Surrogate-model predictions

ML-estimated HSE06 predicts that a vacancy left by a missing Be atom adjacent to substitutional Cl on the O site in wurtzite BeO (remark: shallow levels aren't counted) has a transition level above valence band (+1/0) of 1.93 eV.
ML-estimated r2SCAN gives interstitial Fe carrying total charge +1 in wurtzite ZnO a migration barrier of 0.49 eV.
ML-estimated HSE06 predicts that the 1NN complex of the H_i defect with N at an interstitial site in monoclinic ZrO2 (remark: shallow levels aren't counted) has a +4/+3 level relative to the VBM of 0.9 eV.
surrogate HSE06 gives Ga at a site normally held by C immediately neighbouring a vacant Si site in 4H-SiC an energy released by the reaction Ga_C(-1) + v_Si(-1) → Ga_C–v_Si(-2) of 2.43 eV.
ML-predicted HSE06 predicts that C occupying one As site as a nearest neighbour of substitutional Ba on the Ga site in zinc-blende GaAs has a stabilization energy of the pair in Ba_Ga(-1) + C_As(-1) → Ba_Ga–C_As(-2) of 0.11 eV.
surrogate r2SCAN gives Sn_Si bound to a nearest-neighbour Si vacancy carrying total charge +1 in Si (space group Fd-3m) (diamond-cubic) a kinetic barrier to long-range diffusion of 1.72 eV.
surrogate HSE06 gives Mn on Si's site next to Si on N's site in β-Si3N4 a stabilization energy of the pair in Mn_Si(+1) + Si_N(+2) → Mn_Si–Si_N(+3) of 2.47 eV.
surrogate HSE06 predicts that the Ti-on-Al substitution with the As-on-N substitution as its nearest neighbour in wurtzite AlN (space group P63mc) (remark: shallow levels aren't counted) has a ε(+3/+2) above the valence band maximum of 0.22 eV.